Estimates for ideal, clean interfaces

ML-predicted r2SCAN+rVV10 run on orthorhombic NiSi (011)/cubic ZrRu (111) interface finished: work of separation = 4.67 J/m²
ML-predicted r2SCAN+rVV10 run on Na (110)/Li-terminated LiAlO₂ (101) (γ-LiAlO2 type) interface (remark: this method failed a lab check: a work of adhesion's change between two substrates) finished: work of separation = 0.42 J/m²